Estimated by a model fitted to DFT

Task: estimate the ML-estimated HSE06 result for the Al_Si substitutional defect as a nearest neighbour of F at an interstitial site in 4H-SiC.
Answer: binding energy (positive if they attract) (Fermi level at mid-gap) -0.22 eV

Q: What does ML-predicted HSE06 give for the Ca_Zr-Zn_Zr complex in monoclinic ZrO2 (remark: shallow levels aren't counted)?
A: The CBM-referenced depth of ε(-1/-2) is 3.93 eV.

Task: estimate the ML-estimated HSE06 result for a vacant O site beside Hf at an In site in bixbyite In2O3 in Ia-3.
Answer: charge-conserving binding energy for Hf_In(+1) + v_O(+2) → Hf_In–v_O(+3) -0.94 eV

Task: estimate the surrogate HSE06 result for the Cr_i-H_i complex in diamond (remark: shallow levels aren't counted).
Answer: ε(+1/0) above the valence band maximum 3.45 eV

Q: What does surrogate HSE06 give for Au at a site normally held by Ge and interstitial O side by side in diamond-cubic Ge in Fd-3m?
A: The binding energy (positive if they attract) (Au_Ge(0) + O_i(0) → Au_Ge–O_i(0)) is 0.45 eV.

Task: estimate the ML-estimated HSE06 result for a W_Cu substitution beside substitutional Mg on the Cu sublattice in Cu2O in Pn-3m.
Answer: binding energy associated with Mg_Cu(0) + W_Cu(0) → Mg_Cu–W_Cu(0) 0.58 eV

Task: estimate the estimated HSE06 result for B on Hf's site next to Nb on Hf's site in monoclinic HfO2 (remark: shallow levels aren't counted).
Answer: energy of the -1/-2 transition above the valence band top 4.65 eV

Task: estimate the surrogate HSE06 result for Al substituting for Hf paired with Li replacing a Zr atom in Hf0.5Zr0.5O2 in hafnia's polar orthorhombic form, with Hf and Zr in alternate (001) planes.
Answer: binding energy in the neutral charge state 1.33 eV

Task: estimate the ML-estimated r2SCAN result for Mn atom at an interstitial site in charge state +3 in rhombohedral LiTaO3.
Answer: migration barrier 1.86 eV

Q: What does ML-HSE06 give for a complex of the Mg_In substitutional defect and Ca on the In sublattice at nearest-neighbour separation in zinc-blende InP?
A: The binding energy (positive if they attract) (Fermi level at the valence band's top) is 0.04 eV.

Task: estimate the estimated HSE06 result for Mo on Ga's site next to Si on Ga's site in cubic GaAs.
Answer: binding energy of the complex formed via Mo_Ga(-1) + Si_Ga(+1) → Mo_Ga–Si_Ga(0) 0.35 eV

Task: estimate the surrogate HSE06 result for the 1NN complex of substitutional C on the Ti site with Ba on the Ti sublattice in anatase (TiO2).
Answer: defect-pair binding energy for Ba_Ti(0) + C_Ti(0) → Ba_Ti–C_Ti(0) 1.67 eV

Q: What does ML-estimated r2SCAN give for N_F + V_F complex carrying total charge +1 in fluorite CaF2?
A: The kinetic barrier to long-range diffusion is 1.34 eV.

Q: What does ML-estimated HSE06 give for Ca on Si's site next to Ga on Si's site in α-quartz SiO2 in P3221?
A: The binding energy (positive if they attract) (Ca_Si(+1) + Ga_Si(0) → Ca_Si–Ga_Si(+1)) is 1.74 eV.

Task: estimate the ML-r2SCAN result for diffusing C interstitials, q = -2 in CdTe (zinc-blende).
Answer: migration barrier 0.86 eV

Task: estimate the ML-predicted r2SCAN result for migration of interstitial iron in SnO2 in P42/mnm (rutile, charge +3).
Answer: activation energy for migration 0.54 eV

Q: What does ML-predicted HSE06 give for the 1NN complex of Co at an interstitial site with the V_S defect in bulk 2H-WS2?
A: The binding energy (Fermi level at the valence band's top) is 0.58 eV.

Q: What does estimated r2SCAN give for Ag migration by the interstitial mechanism in MgO in Fm-3m (rock-salt, charge 0)?
A: The migration barrier is 0.38 eV.

Q: What does ML-HSE06 give for Se at an O site beside S in place of one O atom in wurtzite ZnO (remark: shallow levels aren't counted)?
A: The thermodynamic charge transition level (+1/0) from the valence band is 0.59 eV.

Task: estimate the estimated HSE06 result for the Fe_B-O_N complex in h-BN in P63/mmc.
Answer: neutral-state association energy 4.35 eV

Q: What does estimated HSE06 give for C on N's site next to F on N's site in α-GaN?
A: The energy released by the reaction C_N(-1) + F_N(+2) → C_N–F_N(+1) is 1.12 eV.

Q: What does ML-HSE06 give for one F atom in an interstitial position next to Se on the Si sublattice in diamond cubic Si in Fd-3m (remark: shallow levels aren't counted)?
A: The ε(+1/0) above the valence band maximum is 1.11 eV.

Q: What does ML-predicted HSE06 give for a Ge_Zn substitution paired with a phosphorus atom occupying a zinc site in ZnTe in F-43m?
A: The binding energy (positive if they attract) (Ge_Zn(0) + P_Zn(-1) → Ge_Zn–P_Zn(-1)) is 0.27 eV.

Task: estimate the ML-HSE06 result for the Sc_Al-Si_O pair in alpha-Al2O3 in R-3c.
Answer: reaction energy gain for Sc_Al(0) + Si_O(-1) → Sc_Al–Si_O(-1) 0.47 eV

Q: What does ML-predicted HSE06 give for the Mg_Ga-Cu_i complex in β-Ga2O3?
A: The stabilization energy of the pair in Mg_Ga(0) + Cu_i(+2) → Mg_Ga–Cu_i(+2) is 0.6 eV.

Q: What does ML-HSE06 give for substitutional F on the O sublattice next to Re substituting for Sc in cubic Sc2O3?
A: The binding energy (positive if they attract) (F_O(+1) + Re_Sc(+1) → F_O–Re_Sc(+2)) is -0.24 eV.

Task: estimate the ML-predicted r2SCAN result for the interstitial S atom, q = +1 in SiGe, ordered as zinc blende (the real alloy is random).
Answer: rate-limiting migration barrier 1.32 eV

Task: estimate the surrogate r2SCAN result for Mo on the Zn site paired with a Zn vacancy with charge -3 in ZnSe in F-43m (zinc-blende).
Answer: long-range migration barrier 1.57 eV

Q: What does ML-predicted r2SCAN give for Pt on interstitial sites, q = +2 in BeO in P63mc (wurtzite)?
A: The migration barrier is 1.68 eV.

Q: What does surrogate HSE06 give for Mg on Al's site next to Si on Al's site in zinc-blende AlAs?
A: The binding energy (Fermi level at the valence band's top) is 0.4 eV.

Q: What does ML-estimated HSE06 give for the Cl_Sb-Be_i complex in zinc-blende GaSb?
A: The pair binding energy (Cl_Sb(+2) + Be_i(0) → Cl_Sb–Be_i(+2)) is 0.88 eV.

Q: What does ML-predicted HSE06 give for the nearest-neighbour configuration of C at an interstitial site and substitutional S on the P site in zinc-blende GaP (remark: shallow levels aren't counted)?
A: The transition level above valence band (0/-1) is 1.16 eV.